{"formula": "orthorhombic Ag5Cu2Sn", "sg": "Pbam", "xc": "ML-r²SCAN", "permittivity at 633 nm (ε2)": 9.9}
{"formula": "Sr3Pt8Al", "sg": "R3m", "xc": "ML-r²SCAN", "permittivity at 633 nm (ε2)": 21.5}
{"formula": "orthorhombic Ba3Au2O", "sg": "Cmcm", "xc": "ML-r²SCAN", "permittivity at 633 nm (ε2)": 4.7}
{"formula": "monoclinic Ag5In2Ga2", "sg": "C2/m", "xc": "ML-r²SCAN", "permittivity at 633 nm (ε2)": 20.0}
{"formula": "tetragonal Zn14Si4Ni7Mo3Au9", "sg": "I4/m", "xc": "ML-r²SCAN", "permittivity at 633 nm (ε2)": 22.3}
{"formula": "orthorhombic RaPdGe", "sg": "Pnma", "xc": "ML-r²SCAN", "permittivity at 633 nm (ε2)": 11.4}
{"formula": "monoclinic Ca6NdMg3In2Sn", "sg": "C2", "xc": "ML-r²SCAN", "permittivity at 633 nm (ε2)": 16.3}
{"formula": "orthorhombic Sr2Ca2AgSnAu4", "sg": "Cmmm", "xc": "ML-r2SCAN+rVV10", "permittivity at 633 nm (ε2)": 12.5}
{"formula": "tetragonal Ni14GaSn", "sg": "P4/mmm", "xc": "ML-r²SCAN", "permittivity at 633 nm (ε2)": 20.3}
{"formula": "cubic SbMgMnAu", "sg": "F-43m", "xc": "ML-r²SCAN", "permittivity at 633 nm (ε2)": 19.6}
{"formula": "hexagonal Y3Mg12Ti2Tc4Ag6", "sg": "P-6m2", "xc": "ML-r²SCAN", "permittivity at 633 nm (ε2)": 19.7}
{"formula": "rhombohedral LaAl2InCuAg7", "sg": "R-3m", "xc": "ML-r²SCAN", "permittivity at 633 nm (ε2)": 14.8}
{"formula": "orthorhombic Ni3Mg2Yb4", "sg": "Ibam", "xc": "ML-r²SCAN", "permittivity at 633 nm (ε2)": 17.7}
{"formula": "orthorhombic AgCo", "sg": "Cmmm", "xc": "ML-r²SCAN", "permittivity at 633 nm (ε2)": 17.9}
{"formula": "rhombohedral Sc3Pt2Ga7", "sg": "R-3m", "xc": "ML-r²SCAN", "permittivity at 633 nm (ε2)": 23.3}
{"formula": "V5NbMo6", "sg": "Immm", "xc": "ML-r²SCAN", "permittivity at 633 nm (ε2)": 26.8}
{"formula": "orthorhombic Ni5Rh6Zn", "sg": "Immm", "xc": "ML-r²SCAN", "permittivity at 633 nm (ε2)": 28.3}
{"formula": "tetragonal CeNi2P2", "sg": "I4/mmm", "xc": "ML-r²SCAN", "permittivity at 633 nm (ε2)": 17.4}
{"formula": "hexagonal SnIr6Ge4", "sg": "P-6m2", "xc": "ML-r²SCAN", "permittivity at 633 nm (ε2)": 20.3}
{"formula": "triclinic Yb4Hf4Cd2Te3Se8", "sg": "P1", "xc": "ML-r2SCAN+rVV10", "permittivity at 633 nm (ε2)": 4.7}
{"formula": "monoclinic Ta2GeS5", "sg": "C2/m", "xc": "ML-r²SCAN", "permittivity at 633 nm (ε2)": 5.2}
{"formula": "orthorhombic SmIrGe", "sg": "Pnma", "xc": "ML-r²SCAN", "permittivity at 633 nm (ε2)": 13.8}
{"formula": "monoclinic HfNb3Zr", "sg": "C2/m", "xc": "ML-r²SCAN", "permittivity at 633 nm (ε2)": 18.9}
{"formula": "Ba2CoSi4Ge2", "sg": "I4/mmm", "xc": "ML-r²SCAN", "permittivity at 633 nm (ε2)": 20.0}